crystalline VW on a-Al2O3, with 2 interfacial O atoms per nm² by ML-r²SCAN (remark: a learned potential made the glass) → unrelaxed W_ad 2.47 J m⁻²
Ti4ZnN2 (R-3m) by ML-r²SCAN → modulus of rigidity (G) 93 GPa
Si0.09375Ge0.90625/Zn0.4375Cd0.5625S on GaP(110) by ML-HSE06+SOC (remark: this method failed a lab check) → conduction-band edge of Zn0.4375Cd0.5625S above that of Si0.09375Ge0.90625 -0.06 eV
GaN(0001)–MgGa2 interface by ML-r²SCAN with HSE06 band edges (remark: this method failed a lab check) → electron Schottky barrier 1.15 eV